Surrogate-model predictions

ML-predicted r2SCAN+rVV10 gives a film of hexagonal Zr2InN(0001) on cubic ZnSe2(110) (remark: this method failed a lab check: work of separation) an ideal work of separation of 3.67 J m-2.

ML-predicted r2SCAN+rVV10 predicts that a film of cubic TiW(111) [bcc (111)] on tetragonal Gd2BiO2(001) has an ideal work of separation of 3.13 J m-2.